# Surrogate-model predictions for possibly hypothetical materials

Within ML-r²SCAN, LaYSb2O6 (space group P222) (remark: without LO-TO splitting) is found to have a highest Γ-point phonon frequency of 718 cm^-1. Within ML-r²SCAN, ThB6 (space group Pm-3m, No. 221) is found to have a resistivity ρ at 300 K of 6.9 μΩ-cm. Within ML-r²SCAN, Ca3As2Se (space group P6/mmm) is found to have a resistivity ρ at 300 K of 55 μΩ-cm. Within ML-r²SCAN, Sm2CdPdO6 (space group P2_1/c, No. 14) is found to have a static relative permittivity of 18.8. A neutral Mg monovacancy (VMg) in Sr5MgAg2 (space group I4/mcm, No. 140) (Mg-rich) was studied in ML-r²SCAN, where its E_form equals 0.64 eV. A (112) slab of TiCoGe (space group Pnma, No. 62) was studied in ML-r²SCAN, where its surface energy per unit area equals 1.97 J m-2. Cs3KHf2O6 (space group P1) was studied in ML-r²SCAN, where its predicted VBM–CBM gap equals 4.08 eV. amorphous 29In2O3–37.4GeO2–33.5WO3 (mol%) was studied in ML-r2SCAN+rVV10 (remark: a learned potential made the glass), where its material density equals 6.01 g/cc. monolayer ZrS2 on Bi(0001) was studied in ML-r2SCAN+rVV10 with HSE06 band edges (remark: this method failed a lab check), where its n-SBH equals 0.25 eV. Within ML-r²SCAN, YSbIrP2 (space group I-4m2, No. 119) is found to have a predicted VBM–CBM gap of 0.00 eV. β-Al1.5In0.25Ga0.25O3/β-Al1.25In0.25Ga0.5O3 on β-Al0.5Ga1.5O3(001) was studied in an ML model of a dielectric-dependent hybrid with spin–orbit coupling (remark: this method failed a lab check), where its conduction band offset (β-Al1.25In0.25Ga0.5O3 relative to β-Al1.5In0.25Ga0.25O3) equals -0.22 eV. Pa6TiSb2MoP2 (space group Pmmm, No. 47) was studied in ML-r²SCAN, where its bulk modulus equals 123 GPa. Within ML-r2SCAN+rVV10, amorphous Zr68Hf17Al11La4 oxynitride with 38% N (remark: a learned potential made the glass) is found to have a material density of 6.17 g/cc. Within ML-HSE06, amorphous Si0.89La0.11O1.119N0.551 (remark: a learned potential made the glass) is found to have a predicted band gap including tail states of 4.48 eV. Within ML-r²SCAN, Ba4Li2PoW2O13 (space group P-1, No. 2) is found to have a high-frequency dielectric constant ε∞ (r2SCAN) of 4.57. Within ML-LDA, Ti7C6N (space group Immm, No. 71) is found to have a shear modulus G of 218 GPa. H in an interstitial position (H_{i}) in GeYBiTe3 (space group Cmcm, No. 63) was studied in ML-r2SCAN+rVV10 with HSE06 band edges (remark: further charges may be stable), where its (1+/0) charge transition level above the VBM equals 0.39 eV. Within ML-r²SCAN, Fr3KH4C4N16O4 (space group P2_1/c, No. 14) (remark: without LO-TO splitting) is found to have a highest Γ-point phonon frequency of 3085 cm^-1. Within ML-r²SCAN, Ca8Ac2Ta4Co2Te5 (space group P3, No. 143) is found to have a bulk modulus of 47.4 GPa. Within ML-r²SCAN, Y3TiPt12 (space group P4/mmm) is found to have a shear modulus G of 84 GPa. Sn(100)/phosphorene monolayer was studied in ML-r2SCAN+rVV10, where its unrelaxed work of separation W_sep equals 0.46 J m-2. Within ML-r2SCAN+rVV10, Pm-3m NbIr3(100) on P42/mnm RuO2(110) (remark: this method failed a lab check) is found to have a W_sep of 3.62 J m-2. The (001) surface of ScOF (space group P21/c) was studied in ML-r²SCAN, where its surface energy per unit area equals 1.07 J m-2. WSi2 on AlGaAs2(001) was studied in ML-r²SCAN, where its interfacial energy per unit area (γ_int) equals 2.10 J m-2.